Crystal  Functional  Remark  Electron barrier [eV]
Ta<sub>3</sub>B<sub>4</sub>/6H-SiC (0001) Schottky junction  ML-r2SCAN with HSE06 band edges  this method failed a lab check  0.69
NbIr<sub>3</sub>/4H-SiC (0001) Schottky junction  ML-r2SCAN with HSE06 band edges  this method failed a lab check  1.89
LaZn/β-Ga<sub>2</sub>O<sub>3</sub> (-201) Schottky junction  ML-r2SCAN with HSE06 band edges  this method failed a lab check  -0.29
PdGa5 on Ge(001)  ML-r2SCAN with HSE06 band edges  this method failed a lab check  0.65
Hf/GaN (10-10) Schottky junction  ML-r2SCAN with HSE06 band edges  this method failed a lab check  0.67
Hf<sub>2</sub>Si/O-terminated diamond (110) Schottky junction  ML-r2SCAN with HSE06 band edges  this method failed a lab check  2.99
Co<sub>2</sub>Si/Si (110) Schottky junction, with Er segregation  ML-r2SCAN with HSE06 band edges  this method failed a lab check; 4f levels left out  0.30
ScNi<sub>2</sub>/GaAs (100) Schottky junction  ML-r2SCAN with HSE06 band edges  this method failed a lab check  0.38
VPd<sub>2</sub>/AlN (0001) Schottky junction  ML-r2SCAN with HSE06 band edges  this method failed a lab check  2.92
TiPt<sub>3</sub>/In<sub>2</sub>AsP (110) Schottky junction  ML-r2SCAN with HSE06 band edges  this method failed a lab check  -0.06
TiSe on Cd2SeTe(001)  ML-r2SCAN with HSE06 band edges  this method failed a lab check  0.07
TiFe on Si(001), with segregated Ca  ML-r2SCAN with HSE06 band edges  this method failed a lab check  0.24
ErH2 on GaP(001)  ML-r2SCAN with HSE06 band edges  this method failed a lab check; 4f levels left out  0.79
Zr<sub>3</sub>Au/diamond (110) Schottky junction  ML-r2SCAN with HSE06 band edges  this method failed a lab check  4.35
TaNi<sub>2</sub>/Si (111) Schottky junction  ML-r2SCAN with HSE06 band edges  this method failed a lab check  0.54
Pt<sub>3</sub>Si/3C-SiC (100) Schottky junction  ML-r2SCAN with HSE06 band edges  this method failed a lab check  0.64
YPd3 on N-terminated diamond(110)  ML-r2SCAN with HSE06 band edges  this method failed a lab check  2.45
Nb<sub>3</sub>Ga/Si (111) Schottky junction, with Bi segregation  ML-r2SCAN with HSE06 band edges  this method failed a lab check  0.30
ScAg<sub>4</sub>/AlN (0001) Schottky junction  ML-r2SCAN with HSE06 band edges  this method failed a lab check  2.59
VPt2 on In2AsP(001)  ML-r2SCAN with HSE06 band edges  this method failed a lab check  0.06
MgCu<sub>2</sub>/Si (110) Schottky junction, with H segregation  ML-r2SCAN with HSE06 band edges  this method failed a lab check  0.52
W<sub>5</sub>Si<sub>3</sub>/AlGaSb<sub>2</sub> (001) Schottky junction  ML-r2SCAN with HSE06 band edges  this method failed a lab check  0.49
VNi<sub>3</sub>/Si (111) Schottky junction  ML-r2SCAN with HSE06 band edges  this method failed a lab check  0.57
YCu<sub>2</sub>/BeTe (110) Schottky junction  ML-r2SCAN with HSE06 band edges  this method failed a lab check  1.33